Approximate values from a learned model for known or invented materials.

MgInCoF8 (space group R-3m, #166) / ML-r2SCAN+U and HSE06 / ε_inf: 2.26
terbium vanadate (TbVO4) (space group P2/c, #13) / ML-HSE06 hybrid DFT / ε_inf: 4.67
SnPb2CO6 (space group Cm, #8) / ML-r2SCAN meta-GGA / high-frequency dielectric constant ε∞ (r2SCAN): 4.59
La3WO6(BO3) (space group P63, #173) / ML-HSE06 hybrid DFT / ε_inf: 3.90
Fe(H2AsO4)2·2H2O (space group P21/c) / ML-HSE06 hybrid DFT / ε_inf: 2.61
Cd4SeS5 (space group C2/m, #12) / ML-HSE06 hybrid DFT / ε_inf: 7.77
Gd2Si3O9 (space group P63/m, #176) / ML-r2SCAN meta-GGA / high-frequency dielectric constant ε∞ (r2SCAN): 2.90
AgPtO2 (space group P2/m, #10) / ML-r2SCAN meta-GGA / high-frequency dielectric constant ε∞ (r2SCAN): 9.6
W3Mo2O15 (space group Pnma, #62) / ML-r2SCAN+U and HSE06 / ε_inf: 4.60
LiBiO2 (space group P4mm) / ML-HSE06 hybrid DFT / ε_inf: 5.12
CuIrO2 (space group P-62c, #190) / ML-HSEsol / ε_inf: 7.31
TaSbO4 (space group C2/c) / ML-r2SCAN and r2SCAN+rVV10 / ε_inf: 5.50
Gd2C2O7 (space group P-1, #2) / ML-r2SCAN and HSE06 / ε_inf: 3.22
Rb4TiSe4 (space group I-42m) / ML-r2SCAN meta-GGA / ε_inf: 3.65
TlDyS2 (space group R-3m) / ML-HSE06 hybrid DFT / ε_inf: 6.43
BaLi2MoPbO7 (space group Pm, #6) / ML-HSE06 hybrid DFT / ε_inf: 4.02